ML-r²SCAN+D4 predicts that ScCe7S12 in R-3m, #166 has a shear modulus of 27.0 GPa. ML-DFT (r2SCAN) gives PtCa3Sr in Cm, #8 a shear modulus of 11.2 GPa. ML-DFT (r2SCAN) predicts that CeGeSi in Pmmm, #47 has a shear modulus of 30.4 GPa. ML-DFT (r2SCAN) gives In2Sc6C in Fm-3m, #225 a shear modulus of 55 GPa. ML-DFT (r2SCAN) gives UMo26 in Im-3m a shear modulus of 119 GPa. ML-DFT (r2SCAN) gives InPdZr6 in Pm-3, #200 a shear modulus of 43.6 GPa. ML-r²SCAN+rVV10 predicts that Bi2Ag3Nb5Te5 in Pmm2, #25 has a shear modulus of 29.7 GPa. ML-DFT (r2SCAN) predicts that TaGd(TeO3)2 in Pnma has a shear modulus of 38.8 GPa. ML-DFT (r2SCAN) gives NiNb3B7 in Cmcm, #63 a shear modulus of 190 GPa. ML-DFT (r2SCAN) predicts that Ga2InNi3 in P4/mmm, #123 has a shear modulus of 52 GPa. ML-DFT (r2SCAN) predicts that Mg4LaSb12 in Im-3, #204 has a shear modulus of 16.4 GPa. ML-DFT (r2SCAN) predicts that Mg3Ba2Ga4 in C2/m has a shear modulus of 24.3 GPa. ML-DFT (r2SCAN) predicts that Au2Y5 in C2/c, #15 has a shear modulus of 21.2 GPa. ML-DFT (r2SCAN) gives Ga8CoEr2 in P4/mmm, #123 a shear modulus of 54 GPa. ML-DFT (r2SCAN) predicts that BeNiCoSi in P4/nmm, #129 has a shear modulus of 114 GPa. ML-DFT (r2SCAN) predicts that InZr4MgC2 in Pnnm, #58 has a shear modulus of 70 GPa.